Estimates, from a fitted model

# ML-estimated highest phonon frequency [cm⁻¹]; ML-estimated thermal conductivity [W/(m K)]; ML-estimated volume per atom [Å³/atom]
Na3BiS4, 339 0.99 23
Rb3SbO8, 832 1.07 16.9
NiSb1.9P0.1O6, 856 15.6 11.0
Sm4N2O3, 544 2.46 16.1
Sb2W(BaO2)6, 794 0.89 18.2
La5Dy3H, 366 8.1 31
Ca2ScTe5Co, 242 0.86 28
RbAuN2, 1480 2.05 22
YTa6Te8, 225 1.56 25
Y2Pt2O7, 691 6.7 11.9
MgTi4Ni3O12, 753 3.44 10.2
CsGaH8N4, 3282 1.75 11.2
CSeO, 2007 4.09 23
Ba2Fe0.44Ni0.56TeS6, 428 0.92 25
CsBH2F6, 2121 1.00 14.6
Hf0.45Zr0.55SiO4 (I41/amd), 1028 10.4 10.9
H2LiAlCl6, 1495 1.05 20
Ag3VTe4, 274 0.82 30
ordered Si0.8125Ge0.1875, 506 48.1 20
LiCdCu2C6N6, 2134 2.18 17.7
KWIO7, 947 1.65 15.0
Cs2LiAlBr6, 341 0.380 33
RbPmWO5, 910 1.37 15.3
LiCuO2, 639 9.4 9.6
SrGd2NiO5, 746 2.32 13.4
Mg3Ga2Ag2Mo3O16, 907 1.60 13.1
V6Zn3Se2O22, 996 1.89 12.9
ScTeN3, 1159 6.4 15.7
LaTiF7 (P21), 678 1.84 14.6
Co3Ge2S2 (R-3m), 409 3.06 13.8
CrCoC12N0.8Cl0.2O8F2, 2088 3.76 15.6
CoGeNd2O6, 706 2.93 11.7